{"formula": "TlMoO3Br", "sg": "R-3m", "xc": "ML-r2SCAN meta-GGA", "hole mass [m_e]": 1.4}
{"formula": "CsNa2Mn3Cl9", "sg": "Pccn, no. 56", "xc": "ML-r2SCAN+U+rVV10", "hole mass [m_e]": 7}
{"formula": "BaLi2Te2", "sg": "Pnma, no. 62", "xc": "ML-r2SCAN+rVV10", "hole mass [m_e]": 0.7}
{"formula": "La4Mn3O12", "sg": "P-1, no. 2", "xc": "ML-r2SCAN+U", "hole mass [m_e]": 6}
{"formula": "Ca2Al2Ge2Te", "sg": "R-3m, no. 166", "xc": "ML-r2SCAN+rVV10", "hole mass [m_e]": 0.3}
{"formula": "ReGaGe", "sg": "P2_1, no. 4", "xc": "ML-r2SCAN+rVV10", "hole mass [m_e]": 0.6}
{"formula": "CeHf3Zr4O16", "sg": "I-4m2, no. 119", "xc": "ML-r2SCAN meta-GGA", "hole mass [m_e]": 1.9}
{"formula": "Ge13H13ClO5", "sg": "C2/m, no. 12", "xc": "ML-r2SCAN+rVV10", "hole mass [m_e]": 1.9}
{"formula": "Rb2Hf(AlO3)2", "sg": "R-3m, no. 166", "xc": "ML-r2SCAN meta-GGA", "hole mass [m_e]": 1.9}
{"formula": "K4Pa3NbO12", "sg": "Im-3m, no. 229", "xc": "ML-r2SCAN meta-GGA", "hole mass [m_e]": 1.5}
{"formula": "KMoO3F", "sg": "P2_1/m, no. 11", "xc": "ML-r2SCAN meta-GGA", "hole mass [m_e]": 8}
{"formula": "NaBi2VO6", "sg": "Cc, no. 9", "xc": "ML-r2SCAN+rVV10", "hole mass [m_e]": 4}
{"formula": "Hf2Ta2Ni8O19", "sg": "P1, no. 1", "xc": "ML-r2SCAN+U", "hole mass [m_e]": 8}
{"formula": "ZnFeCrO4", "sg": "R3m, no. 160", "xc": "ML-r2SCAN+rVV10, averaged at 300 K", "mean hole mass [mₑ]": 4}
{"formula": "Sc3WO6", "sg": "R3, no. 146", "xc": "ML-r2SCAN+U", "hole mass [m_e]": 9}
{"formula": "K2SrPbI6", "sg": "R3", "xc": "ML-r2SCAN+rVV10", "hole mass [m_e]": 4}
{"formula": "K8Na4BiHS2", "sg": "P-1, no. 2", "xc": "ML-r2SCAN+rVV10", "hole mass [m_e]": 4}
{"formula": "C6H7I2N", "sg": "P21/c", "xc": "ML-r2SCAN+rVV10", "hole mass [m_e]": 3.1}
{"formula": "ScTe2", "sg": "C2/m, no. 12", "xc": "ML-r2SCAN meta-GGA", "hole mass [m_e]": 0.32}
{"formula": "Y2Hf6IrPd3O23", "sg": "P2_1/c, no. 14", "xc": "ML-r2SCAN meta-GGA", "hole mass [m_e]": 7}
{"formula": "C14H13N3O2", "sg": "P-1, no. 2", "xc": "ML-r2SCAN+rVV10", "hole mass [m_e]": 9}
{"formula": "La3CeI4O4", "sg": "P-4m2, no. 115", "xc": "ML-r2SCAN+rVV10", "hole mass [m_e]": 35}
{"formula": "K2Nd2IrO7", "sg": "P1", "xc": "ML-r2SCAN meta-GGA", "hole mass [m_e]": 16}
{"formula": "K3La3Se4S2", "sg": "Cmcm, no. 63", "case": "carriers: holes", "xc": "ML-HSE06 with spin-orbit coupling where it matters, averaged at 300 K, over all directions", "mean hole mass in HSE06 [mₑ]": 1.4}
{"formula": "BaCrF5", "sg": "P2_12_12_1, no. 19", "xc": "ML-r2SCAN+U", "hole mass [m_e]": 38}
{"formula": "Mo3MgBr7", "sg": "P3m1", "xc": "ML-r2SCAN+U+rVV10", "hole mass [m_e]": 7}
{"formula": "Mg8Se2S5Cl2", "sg": "Immm, no. 71", "xc": "ML-r2SCAN+rVV10", "hole mass [m_e]": 1.0}
{"formula": "C8H8NO9Pr", "sg": "P-1, no. 2", "xc": "ML-r2SCAN+rVV10", "hole mass [m_e]": 12}
{"formula": "RbCeCuSe3", "sg": "Cmcm", "xc": "ML-r2SCAN+rVV10", "hole mass [m_e]": 2.0}
{"formula": "Sb2B4O8(C2O4)", "sg": "Pba2, no. 32", "xc": "ML-r2SCAN+rVV10", "hole mass [m_e]": 3.1}
{"formula": "Be2SeS", "sg": "I-42d, no. 122", "xc": "ML-r2SCAN meta-GGA", "hole mass [m_e]": 0.7}
{"formula": "Rb2PtH4", "sg": "P4_2/mnm, no. 136", "xc": "ML-r2SCAN+rVV10", "hole mass [m_e]": 27}